Estimates for ideal, clean interfaces

With ML-predicted r2SCAN+rVV10, we obtain for Pd(001) in contact with TiAl-terminated Ti<sub>3</sub>AlC(001) (antiperovskite structure) (remark: this method has passed no lab check, and failed one on pairs that react) an ideal work of separation (W<sub>sep</sub>) of 4.51 J m⁻².

With ML-predicted r2SCAN+rVV10, we obtain for Cu<sub>3</sub>Al(001) (Pmmn)/La<sub>2</sub>O<sub>2</sub>Se(01-11) (P-3m1) (remark: this method failed a lab check: work of separation) a separation work of 0.93 J m⁻².